# Properties predicted by machine learning for known or invented materials

compound, functional, remark, formation energy per atom (E_form) [eV per atom]
amorphous Mo63B32In5 oxide, ML-r2SCAN+rVV10, a learned potential made the glass, -2.31
a-Co41B50Hf9, ML-DFT-r2SCAN, a learned potential made the glass, -0.18
amorphous 36.1La2O3-63.9ZrO2 (mol%), ML-r2SCAN+rVV10, a learned potential made the glass, -3.72
amorphous Nb83B17, ML-DFT-r2SCAN, a learned potential made the glass, -0.01
amorphous Si40C36N14H10 at 2.690 g/cm³, ML-r2SCAN+rVV10, a learned potential made the glass, -0.12
amorphous 94.2HfO2-4.8Ga2O3-1.1La2O3 (mol%), ML-r2SCAN+rVV10, a learned potential made the glass, -3.61
a-Sb21Ge28Se51, ML-r2SCAN+rVV10, a learned potential made the glass, -0.12
amorphous Sn64Hf36 oxide, ML-r2SCAN+rVV10, a learned potential made the glass, -2.43
amorphous Zr33Si25Te27Se15, ML-r2SCAN+rVV10, a learned potential made the glass, -0.63
amorphous 77Al2O3-15.9MgO-7.1GeO2 (mol%), ML-r2SCAN+rVV10, a learned potential made the glass, -3.13
a-S27La7Se66, ML-r2SCAN+rVV10, a learned potential made the glass, -0.10
a-Si0.72Al0.15Zr0.13O0.903N0.681, ML-r2SCAN+rVV10, a learned potential made the glass, -2.18
amorphous Ti57Cu43, ML-DFT-r2SCAN, a learned potential made the glass, 0.02
amorphous N93Si7 oxynitride with 50% N, ML-r2SCAN+rVV10, a learned potential made the glass, -0.75
a-Sb41Se37Te22, ML-r2SCAN+rVV10, a learned potential made the glass, -0.12
a-Ga26Se39Te35, ML-r2SCAN+rVV10, a learned potential made the glass, -0.30
amorphous Co72B10W8Zr10, ML-DFT-r2SCAN, a learned potential made the glass, 0.05
a-Ni74P17B9, ML-DFT-r2SCAN, a learned potential made the glass, -0.26
amorphous Al37Co35P28 oxide, ML-r2SCAN+rVV10, a learned potential made the glass, -2.59
a-Ge22As20S27Se31, ML-r2SCAN+rVV10, a learned potential made the glass, -0.15
amorphous Ge51Te36Se13, ML-r2SCAN+rVV10, a learned potential made the glass, 0.03
amorphous Sb16Se32Si52, ML-r2SCAN+rVV10, a learned potential made the glass, -0.07
a-B54Fe33Zr13 (ρ = 3.109 g/cm³), ML-r2SCAN+rVV10, a learned potential made the glass, 0.14
amorphous Al38Y33Si26B3 oxynitride with 35% N, ML-r2SCAN+rVV10, a learned potential made the glass, -2.66